Surrogate-model predictions

{"compound": "Pm-3n Mo3Si(111) on Fm-3m SrF2(111)", "method": "ML-r2SCAN+rVV10", "remark": "this method failed a lab check: work of separation", "work of separation per unit area [J m-2]": 1.35}
{"compound": "Cmcm Fe3Al2Si4(001) on I4/m Ta4N5(100)", "method": "ML-r2SCAN+rVV10", "work of separation per unit area [J m-2]": 2.77}
{"compound": "SrNbO3(010)/Cr3C2(100) stack", "method": "ML-r2SCAN+rVV10", "work of separation per unit area [J m-2]": 3.18}
{"compound": "Ir(111) on ZnF2(100) (rutile structure)", "method": "ML-r2SCAN+rVV10", "remark": "this method has passed no lab check, and failed one on pairs that react", "interface separation energy [J m-2]": 0.51}
{"compound": "SrMoO4(001) covered by Ir(111)", "method": "ML-r2SCAN+rVV10", "remark": "this method failed a lab check: a work of adhesion's change between two substrates", "interface separation energy [J m-2]": 0.83}
{"compound": "P-6m2 MoP(10-10) on F-43m CdSe(110)", "method": "ML-r2SCAN+rVV10", "remark": "this method failed a lab check: work of separation", "work of separation per unit area [J m-2]": 0.73}
{"compound": "NbGa3(001)/TaSb2(001) stack", "method": "ML-r2SCAN+rVV10", "work of separation per unit area [J m-2]": 2.91}
{"compound": "Al(100)/HfSiS(001) stack", "method": "ML-r2SCAN+rVV10", "work of separation per unit area [J m-2]": 0.45}
{"compound": "NbGa3(001)/In(001) stack", "method": "ML-r2SCAN+rVV10", "work of separation per unit area [J m-2]": 1.76}
{"compound": "HgIn(01-12)/TiS2(0001) stack", "method": "ML-r2SCAN+rVV10", "remark": "this method failed a lab check: work of separation", "work of separation per unit area [J m-2]": 0.75}
{"compound": "BeAl2O4(101) covered by RuAl(110)", "method": "ML-r2SCAN+rVV10", "remark": "this method failed a lab check: a work of adhesion's change between two substrates", "interface separation energy [J m-2]": 1.55}
{"compound": "Cu2GeTe3(101)/RuAl(111) stack", "method": "ML-r2SCAN+rVV10", "work of separation per unit area [J m-2]": 3.41}
{"compound": "ThRh3(100)/Mo3Te4(01-12) stack", "method": "ML-r2SCAN+rVV10", "work of separation per unit area [J m-2]": 2.52}
{"compound": "ZrC(100)/InSb(100) stack", "method": "ML-r2SCAN+rVV10", "remark": "this method failed a lab check: work of separation", "work of separation per unit area [J m-2]": 1.02}
{"compound": "Hf3AlN(010)/trigonal La2O3(0001) stack", "method": "ML-r2SCAN+rVV10", "remark": "this method failed a lab check: work of separation", "work of separation per unit area [J m-2]": 2.04}
{"compound": "Cu(111)/TiPtSn(110) stack", "method": "ML-r2SCAN+rVV10", "remark": "this method failed a lab check: work of separation", "work of separation per unit area [J m-2]": 3}